# Properties predicted by machine learning for materials that may not exist (not calculations)

ML-HSE06+SOC run on junction between CdSe and HgₓCd₁₋ₓSe (x = 0.0625) (substrate: Hg₀.₀₆₂₅Cd₀.₉₃₇₅Se(110)) (remark: this method failed a lab check) finished: valence band discontinuity ΔE_v (positive if higher in CdSe) = -0.04 eV
ML-r2SCAN+rVV10 run on amorphous As30Ga26Se44 (remark: a learned potential made the glass) finished: density (d) = 4.72 g cm⁻³
ML-r2SCAN+rVV10 with HSE06 band edges run on C2/m TaTe₂(20-1) contact on P2₁/m V₂O₅(001) (remark: this method failed a lab check) finished: Schottky barrier height for electrons = 0.37 eV
ML-r2SCAN+rVV10 with HSE06 band edges run on P63/mmc Ti3AlC2(0001) on I-42d CuInSe2(101) (remark: this method failed a lab check) finished: Schottky barrier height for electrons = 0.00 eV
ML-HSE06 run on Cu2MnAlSe4 [I-4] finished: predicted E_g = 0.00 eV
ML-r2SCAN+rVV10 run on amorphous Ca oxide (remark: a learned potential made the glass) finished: elastic modulus (E) = 71 GPa
ML-r2SCAN run on MgSn₄Zn₄ [I4/mmm, No. 139] finished: enthalpy of formation = 0.12 eV per atom
ML-r2SCAN run on LaZn5 on SiGe(110) finished: interface energy E_int = 0.57 J m⁻²